{"formula": "Ti3NbV2Sn12", "sg": "No. 11", "xc": "ML-DFT (r2SCAN)", "resistivity times mean free path [×10⁻¹⁶ Ω m²]": 38.7}
{"formula": "La4SrCu5", "sg": "No. 87", "xc": "ML-r²SCAN+rVV10", "resistivity times mean free path [×10⁻¹⁶ Ω m²]": 14.8}
{"formula": "Sc2Ti3ZnPd10", "sg": "No. 143", "xc": "ML-DFT (r2SCAN)", "resistivity times mean free path [×10⁻¹⁶ Ω m²]": 22.6}
{"formula": "Pt4Cu5La", "sg": "Pmmm", "xc": "ML-DFT (r2SCAN)", "resistivity times mean free path [×10⁻¹⁶ Ω m²]": 17.0}
{"formula": "LaPt2Co9", "sg": "No. 166", "xc": "ML-DFT (r2SCAN)", "resistivity times mean free path [×10⁻¹⁶ Ω m²]": 15.6}
{"formula": "ScRuRhGa", "sg": "No. 47", "xc": "ML-DFT (r2SCAN)", "resistivity times mean free path [×10⁻¹⁶ Ω m²]": 12.6}
{"formula": "Sr3SnGeSb2", "sg": "Immm", "xc": "ML-DFT (r2SCAN)", "resistivity times mean free path [×10⁻¹⁶ Ω m²]": 45.0}
{"formula": "Sc2Hf3Si4", "sg": "P21/c", "xc": "ML-DFT (r2SCAN)", "resistivity times mean free path [×10⁻¹⁶ Ω m²]": 24.1}
{"formula": "ScPdGa", "sg": "No. 74", "xc": "ML-DFT (r2SCAN)", "resistivity times mean free path [×10⁻¹⁶ Ω m²]": 12.3}
{"formula": "CaMgSn6", "sg": "No. 5", "xc": "ML-DFT (r2SCAN)", "resistivity times mean free path [×10⁻¹⁶ Ω m²]": 21.3}
{"formula": "PtLaMg", "sg": "No. 107", "xc": "ML-DFT (r2SCAN)", "resistivity times mean free path [×10⁻¹⁶ Ω m²]": 16.3}
{"formula": "Sr2Ag4SnAs3", "sg": "No. 115", "xc": "ML-DFT (r2SCAN)", "resistivity times mean free path [×10⁻¹⁶ Ω m²]": 29.1}
{"formula": "Sc4As3S", "sg": "No. 166", "xc": "ML-DFT (r2SCAN)", "resistivity times mean free path [×10⁻¹⁶ Ω m²]": 25.0}
{"formula": "NiIn6Sn2", "sg": "No. 12", "xc": "ML-DFT (r2SCAN)", "resistivity times mean free path [×10⁻¹⁶ Ω m²]": 13.5}
{"formula": "SrCu6Al12", "sg": "No. 166", "xc": "ML-DFT (r2SCAN)", "resistivity times mean free path [×10⁻¹⁶ Ω m²]": 23.1}
{"formula": "Ge2NiRh5B2", "sg": "No. 127", "xc": "ML-DFT (r2SCAN)", "resistivity times mean free path [×10⁻¹⁶ Ω m²]": 26.0}
{"formula": "Sc5GaCuSiO3", "sg": "No. 63", "xc": "ML-DFT (r2SCAN)", "resistivity times mean free path [×10⁻¹⁶ Ω m²]": 27.7}
{"formula": "Sr2MgZn5SbO10", "sg": "No. 13", "xc": "ML-DFT (r2SCAN)", "resistivity times mean free path [×10⁻¹⁶ Ω m²]": 103}
{"formula": "Ho3Ti2InGa3Ir6", "sg": "No. 3", "xc": "ML-DFT (r2SCAN)", "resistivity times mean free path [×10⁻¹⁶ Ω m²]": 25.5}
{"formula": "CaNi4As12", "sg": "No. 204", "xc": "ML-DFT (r2SCAN)", "resistivity times mean free path [×10⁻¹⁶ Ω m²]": 17.2}
{"formula": "FeF8Cu2", "sg": "No. 12", "xc": "ML-DFT (r2SCAN)", "resistivity times mean free path [×10⁻¹⁶ Ω m²]": 66}
{"formula": "Ca2La4In9Ga12Fe3", "sg": "No. 55", "xc": "ML-DFT (r2SCAN)", "resistivity times mean free path [×10⁻¹⁶ Ω m²]": 45.5}
{"formula": "La3PdSn", "sg": "No. 12", "xc": "ML-DFT (r2SCAN)", "resistivity times mean free path [×10⁻¹⁶ Ω m²]": 33.1}
{"formula": "Mg3Al2Ga4Pd6Pt3", "sg": "No. 204", "xc": "ML-DFT (r2SCAN)", "resistivity times mean free path [×10⁻¹⁶ Ω m²]": 16.5}